Compound  Space group  System  Theory  Remark  Result
bcc tantalum  -  dilute Co solute  ML-r2SCAN  -  enthalpy of dissolution of the solute from its elemental form 0.29 eV
Mg₅Zn₆Cd₄Te₁₅  Cc  (010) surface, from the bulk band edges  ML-HSE06  -  IP 5.84 eV
GaP(001) covered by Ti₂Ga  -  -  ML-r2SCAN  -  interfacial energy 0.11 J/m²
Cu4PdF3  P4/mmm  -  ML-r2SCAN  -  bulk modulus K 95 GPa
amorphous Si51La49 oxynitride with 20% N  -  -  ML-r2SCAN  a learned potential made the glass  formation energy per atom -2.96 eV atom⁻¹
Rh₂AsO₆  P4₂/mnm  (001) surface  ML-RPBE  -  RPBE adsorption energy of H -1.29 eV
Sr₅Sb₂P₆SO₁₆  P-1  -  ML-HSE06  -  estimated electronic band gap 2.16 eV
amorphous Si86Y14 oxynitride with 20% N  -  -  ML-r2SCAN  a learned potential made the glass  estimated electronic band gap taking tail states into account 3.78 eV
amorphous SiO2/HfO2 with an oxide layer of 50% Pr and 50% Li  -  -  ML-r2SCAN  a learned potential made the glass; this method failed a lab check; the HfO2 is largely crystalline  Vth change -0.770 V
Cs2ZnP2Se6  P-1  -  ML-r2SCAN+rVV10  -  bulk modulus K 15.9 GPa
Ta5V3Se20  Cm  -  ML-r2SCAN+rVV10  -  bulk modulus K 36.6 GPa
C₈H₇CoNO₅  P-1  -  ML-r2SCAN  without LO-TO splitting  highest-frequency Γ mode without LO–TO splitting 3414 cm^-1